Calculated results with some random noise added

With approximate HSE06, we obtain for the Sc_Si substitutional defect as a nearest neighbour of Mg on the Si sublattice in 4H-SiC (P63mc) an energy released by the reaction Mg_Si(-1) + Sc_Si(-1) → Mg_Si–Sc_Si(-2) of -0.48 eV.